Rough figures, taken from calculations and perturbed at random

o-HfO2 (Pca21), H_i-O_i complex by approximate HSE06 -> fixed-charge binding energy (q = -1) 0.98 eV
α-Al2O3, O vacancy next to the C_O substitutional defect by approximate HSE06 (remark: C_O–v_O(+6) can rearrange into a lower defect; the host may rearrange around C_O–v_O(+6); C_O–v_O(+6) may not be converged; C_O–v_O(+5) can rearrange into a lower defect; C_O–v_O(+5) may not be converged) -> energy of the +6/+5 transition above the valence band top 1.21 eV
4H-SiC, B on Si's site next to interstitial F by approximate HSE06 (remark: B_Si–F_i can rearrange into a lower defect) -> neutral-state association energy 4.06 eV
GaN, In in interstitial configuration [+1], wurtzite by approximate r2SCAN (remark: In r2SCAN a form with the displaced host atom further from the guest, or the host further rearranged, lies up to 0.2 eV below the lowest compact form) -> migration energy (within the (0 0 1) plane) 1.37 eV